These calculated values have been blurred a little, so none is exact.

For the unrelaxed work of separation of crystalline PtTa on top of amorphous HfSiO$_4$, with 4.5 interfacial O atoms per nm² (remark: a learned potential made the glass), approximate r2SCAN yields 1.60 J/m².
We report the approximate r2SCAN unrelaxed work of separation for crystalline Nb3HfN4 on amorphous Al2O3 with 4.5 O/nm² between them (remark: a learned potential made the glass) as 4.8 J/m².
The approximate r2SCAN+rVV10 prediction for the unrelaxed work of separation of monolayer PtTe2 on Ti(10-11) (remark: the sheet didn't stay whole) is about 3.10 J/m².
For reference, the approximate r2SCAN+rVV10 unrelaxed work of separation for ML α-In$_2$Se$_3$ (octahedral In down) in contact with TaSe$_2$ is 0.32 J/m².
For the unrelaxed work of separation of crystalline TaN on top of amorphous HfO$_2$ (remark: a learned potential made the glass), approximate r2SCAN yields about 1.6 J/m².
For ML GaS in contact with Ni(100), approximate r2SCAN+rVV10 gives the unrelaxed work of separation as 1.4 J/m².
With exchange and correlation described by approximate r2SCAN+rVV10, the unrelaxed work of separation for ML ZrS$_2$ in contact with Fe(110) is about 2.07 J/m².
The approximate r2SCAN unrelaxed work of separation for crystalline Nb3ScN4 on amorphous ZrO2 with 2 O/nm² between them (remark: a learned potential made the glass) is about 3.5 J/m².
[approximate r2SCAN] The unrelaxed work of separation for crystalline Ag$_3$Ru on top of amorphous Al$_2$O$_3$, with 2 interfacial O atoms per nm² (remark: a learned potential made the glass) is 1.98 J/m².
Approximate r2SCAN puts the unrelaxed work of separation for crystalline Ti$_3$Zr on top of amorphous Al$_2$O$_3$ (remark: a learned potential made the glass) at 3.9 J/m².
Approximate r2SCAN puts the unrelaxed work of separation for crystalline HfTi on top of amorphous Al$_2$O$_3$, with 7 interfacial O atoms per nm² (remark: a learned potential made the glass) at about 2.8 J/m².
